Surrogate-model predictions for possibly hypothetical materials (not calculations):

[ML-DFT-r2SCAN] Mn2SrF6 (Pmmn, No. 59): elastic constant (C12) = 48 GPa
[ML-DFT-r2SCAN] Ga4AuIr (P4/mmm, No. 123): hydrostatic bulk modulus = 119 GPa
[ML-r2SCAN+SOC] Ga4MgCaO8 (Cccm, No. 66): valence spin splitting = 0.00 meV
[ML-DFT-r2SCAN] Ir7RuMg8F48 (R-3, No. 148): isochoric specific heat at 298 K = 0.508 J/(g K)